# Output of a DFT surrogate (not calculations)

According to ML-r2SCAN+rVV10, the MoP(0001)/NaHoS2(10-14) interface (remark: this method failed a lab check) has a work per unit area to separate the interface into two free surfaces of 1.68 J m⁻². According to ML-r2SCAN+rVV10, the PtTe2(0001)/RbHoSe2(0001) interface (remark: this method failed a lab check) has a work per unit area to separate the interface into two free surfaces of 0.28 J m⁻². According to ML-r2SCAN+rVV10, the Ta3Al2C(100)/CaO2(001) interface (remark: this method failed a lab check) has a work per unit area to separate the interface into two free surfaces of 6.92 J m⁻². At the ML-r2SCAN+rVV10 level, the CaO(100)/ScNbO4(010) interface (remark: this method failed a lab check) shows a work per unit area to separate the interface into two free surfaces of 1.10 J m⁻². According to ML-r2SCAN+rVV10, P-3m1 MgCl2(0001) on Pm-3m PbGeO3(110) (remark: this method failed a lab check) has a work per unit area to separate the interface into two free surfaces of 0.22 J m⁻². According to ML-r2SCAN+rVV10, the Sr2NBr(0001)/CaMg2Sb2(10-11) interface (remark: this method failed a lab check) has a work per unit area to separate the interface into two free surfaces of 0.24 J m⁻². According to ML-r2SCAN+rVV10, the V(111)/CaCrO4(101) interface (remark: this method failed a lab check) has a work per unit area to separate the interface into two free surfaces of 3.76 J m⁻². According to ML-r2SCAN+rVV10, the PbClF(001)/Cu(100) interface (remark: this method failed a lab check) has a work per unit area to separate the interface into two free surfaces of 0.78 J m⁻².